the interface of MgSe with AlAs₀.₁₂₅P₀.₈₇₅, pseudomorphic on AlAs(001) was studied in ML-HSE06 with spin–orbit coupling (remark: this method failed a lab check), where its conduction band step from the first layer to the second layer equals -0.5 eV. Within ML-HSE06 with spin–orbit coupling, In0.5625Al0.0625Ga0.375As/Ge on GaAs(001) (remark: this method failed a lab check) is found to have a conduction band step from the first layer to the second layer of 0.3 eV. the interface of AlAs₀.₆₈₇₅Sb₀.₃₁₂₅ with In₀.₃₇₅Al₀.₁₈₇₅Ga₀.₄₃₇₅Sb, pseudomorphic on InP(001) was studied in ML-HSE06 with spin–orbit coupling (remark: this method failed a lab check), where its conduction band step from the first layer to the second layer equals 0.0 eV. the interface of Zn₀.₅₆₂₅Cd₀.₄₃₇₅Se with Ge₀.₉₃₇₅Sn₀.₀₆₂₅, pseudomorphic on GaAs(001) was studied in ML-HSE06 with spin–orbit coupling (remark: this method failed a lab check), where its conduction band step from the first layer to the second layer equals 0.2 eV. Al0.75Ga0.25As/Al0.8125Ga0.1875As on In0.125Ga0.875As(110) was studied in ML-HSE06 with spin–orbit coupling (remark: this method failed a lab check), where its conduction band step from the first layer to the second layer equals 0.0 eV. the interface of Al₀.₀₆₂₅Ga₀.₉₃₇₅P₀.₆₈₇₅Sb₀.₃₁₂₅ with Al₀.₉₃₇₅Ga₀.₀₆₂₅P, pseudomorphic on In₀.₇₅Al₀.₂₅P(001) was studied in ML-HSE06 with spin–orbit coupling (remark: this method failed a lab check), where its conduction band step from the first layer to the second layer equals -0.5 eV. In0.375Al0.625As0.6875P0.3125/ZnSe on GaAs(001) was studied in ML-HSE06 with spin–orbit coupling (remark: this method failed a lab check), where its conduction band step from the first layer to the second layer equals -0.2 eV. the interface of In₀.₀₆₂₅Ga₀.₉₃₇₅As with In₀.₄₃₇₅Ga₀.₅₆₂₅As, pseudomorphic on InP(001) was studied in ML-HSE06 with spin–orbit coupling (remark: this method failed a lab check), where its conduction band step from the first layer to the second layer equals -0.1 eV. Within ML-HSE06 with spin–orbit coupling, the interface of AlP with Al₀.₆₈₇₅Ga₀.₃₁₂₅As, pseudomorphic on Al₀.₄₃₇₅Ga₀.₅₆₂₅P(110) (remark: this method failed a lab check) is found to have a conduction band step from the first layer to the second layer of 0.1 eV. the interface of GaN with In₀.₁₈₇₅Al₀.₈₁₂₅N, pseudomorphic on In₀.₃₁₂₅Al₀.₆₈₇₅N(0001) was studied in ML-HSE06 with spin–orbit coupling (remark: this method failed a lab check), where its conduction band step from the first layer to the second layer equals 0.4 eV. AlAs0.1875P0.8125/Al0.5625Ga0.4375As on In0.25Ga0.75P(001) was studied in ML-HSE06 with spin–orbit coupling (remark: this method failed a lab check), where its conduction band step from the first layer to the second layer equals 0.5 eV. Within ML-HSE06 with spin–orbit coupling, the interface of GaSb with In₀.₅₆₂₅Al₀.₃₁₂₅Ga₀.₁₂₅As, pseudomorphic on GaAs(110) (remark: this method failed a lab check) is found to have a conduction band step from the first layer to the second layer of 0.0 eV. Within ML-HSE06 with spin–orbit coupling, the interface of GaAs with Al₀.₃₁₂₅Ga₀.₆₈₇₅P, pseudomorphic on GaAs₀.₈₁₂₅Sb₀.₁₈₇₅(001) (remark: this method failed a lab check) is found to have a conduction band step from the first layer to the second layer of 0.0 eV. Within ML-HSE06 with spin–orbit coupling, the interface of In₀.₁₈₇₅Ga₀.₈₁₂₅P₀.₃₁₂₅Sb₀.₆₈₇₅ with InP, pseudomorphic on GaSb(001) (remark: this method failed a lab check) is found to have a conduction band step from the first layer to the second layer of -0.1 eV. Within ML-HSE06 with spin–orbit coupling, AlP/Al0.4375Ga0.5625As0.625P0.375 on GaP(110) (remark: this method failed a lab check) is found to have a conduction band step from the first layer to the second layer of 0.2 eV. Within ML-HSE06 with spin–orbit coupling, the interface of Si₀.₀₉₃₇₅Ge₀.₉₀₆₂₅ with GaAs₀.₃₁₂₅Sb₀.₆₈₇₅, pseudomorphic on In₀.₀₆₂₅Ga₀.₉₃₇₅As(001) (remark: this method failed a lab check) is found to have a conduction band step from the first layer to the second layer of 0.2 eV. Within ML-HSE06 with spin–orbit coupling, the interface of AlSb with GaAs, pseudomorphic on In₀.₄₃₇₅Al₀.₅₆₂₅As₀.₇₅P₀.₂₅(110) (remark: this method failed a lab check) is found to have a conduction band step from the first layer to the second layer of -0.3 eV. Within ML-HSE06 with spin–orbit coupling, the interface of In₀.₀₆₂₅Ga₀.₉₃₇₅As with In₀.₆₂₅Al₀.₃₇₅As, pseudomorphic on InP(001) (remark: this method failed a lab check) is found to have a conduction band step from the first layer to the second layer of 0.2 eV. the interface of In₀.₅Al₀.₅As₀.₄₃₇₅Sb₀.₅₆₂₅ with In₀.₃₁₂₅Ga₀.₆₈₇₅As, pseudomorphic on InP(001) was studied in ML-HSE06 with spin–orbit coupling (remark: this method failed a lab check), where its conduction band step from the first layer to the second layer equals -0.8 eV. Within ML-HSE06 with spin–orbit coupling, the interface of Si₀.₇₁₈₇₅Ge₀.₂₈₁₂₅ with Si₀.₉₆₈₇₅Ge₀.₀₃₁₂₅, pseudomorphic on Si₀.₅₉₃₇₅Ge₀.₄₀₆₂₅(001) (remark: this method failed a lab check) is found to have a conduction band step from the first layer to the second layer of -0.2 eV. the interface of In₀.₃₇₅Al₀.₄₃₇₅Ga₀.₁₈₇₅As₀.₃₁₂₅Sb₀.₆₈₇₅ with AlSb, pseudomorphic on InP(001) was studied in ML-HSE06 with spin–orbit coupling (remark: this method failed a lab check), where its conduction band step from the first layer to the second layer equals 0.0 eV. the interface of In₀.₁₈₇₅Al₀.₈₁₂₅N with ZnO, pseudomorphic on In₀.₀₆₂₅Al₀.₉₃₇₅N(0001) was studied in ML-HSE06 with spin–orbit coupling (remark: this method failed a lab check), where its conduction band step from the first layer to the second layer equals -0.7 eV. the interface of In₀.₃₁₂₅Ga₀.₆₈₇₅As₀.₃₇₅Sb₀.₆₂₅ with In₀.₂₅Ga₀.₇₅P₀.₁₂₅Sb₀.₈₇₅, pseudomorphic on InP(001) was studied in ML-HSE06 with spin–orbit coupling (remark: this method failed a lab check), where its conduction band step from the first layer to the second layer equals 0.3 eV. Within ML-HSE06 with spin–orbit coupling, the interface of In₀.₇₅Ga₀.₂₅As with Al₀.₈₇₅Ga₀.₁₂₅Sb, pseudomorphic on AlAs₀.₆₂₅Sb₀.₃₇₅(001) (remark: this method failed a lab check) is found to have a conduction band step from the first layer to the second layer of 0.9 eV. Within ML-HSE06 with spin–orbit coupling, Zn0.9375Cd0.0625S0.375Se0.625/In0.875Al0.125As0.875P0.125 on Sn(110) (remark: this method failed a lab check) is found to have a conduction band step from the first layer to the second layer of -0.2 eV. GaAs/In0.6875Al0.3125As0.6875P0.3125 on In0.9375Ga0.0625P(001) was studied in ML-HSE06 with spin–orbit coupling (remark: this method failed a lab check), where its conduction band step from the first layer to the second layer equals 0.2 eV. Within ML-HSE06 with spin–orbit coupling, the interface of GaP with In₀.₃₁₂₅Al₀.₆₈₇₅As₀.₉₃₇₅P₀.₀₆₂₅, pseudomorphic on GaSb(001) (remark: this method failed a lab check) is found to have a conduction band step from the first layer to the second layer of 0.6 eV. Zn0.1875Cd0.8125Se/GaAs on In0.0625Ga0.9375As(001) was studied in ML-HSE06 with spin–orbit coupling (remark: this method failed a lab check), where its conduction band step from the first layer to the second layer equals 0.5 eV. the interface of Al₀.₉₃₇₅Ga₀.₀₆₂₅Sb with AlSb, pseudomorphic on AlSb(001) was studied in ML-HSE06 with spin–orbit coupling (remark: this method failed a lab check), where its conduction band step from the first layer to the second layer equals 0.0 eV. the interface of InAs₀.₀₆₂₅P₀.₉₃₇₅ with InAs₀.₄₃₇₅P₀.₅₆₂₅, pseudomorphic on InAs(110) was studied in ML-HSE06 with spin–orbit coupling (remark: this method failed a lab check), where its conduction band step from the first layer to the second layer equals -0.1 eV. the interface of In₀.₂₅Al₀.₁₈₇₅Ga₀.₅₆₂₅As with In₀.₀₆₂₅Al₀.₉₃₇₅As₀.₁₂₅Sb₀.₈₇₅, pseudomorphic on GaSb(001) was studied in ML-HSE06 with spin–orbit coupling (remark: this method failed a lab check), where its conduction band step from the first layer to the second layer equals 1.1 eV. Within ML-HSE06 with spin–orbit coupling, the interface of In₀.₁₈₇₅Ga₀.₈₁₂₅As₀.₆₈₇₅Sb₀.₃₁₂₅ with In₀.₉₃₇₅Ga₀.₀₆₂₅As, pseudomorphic on GaSb(110) (remark: this method failed a lab check) is found to have a conduction band step from the first layer to the second layer of -0.1 eV.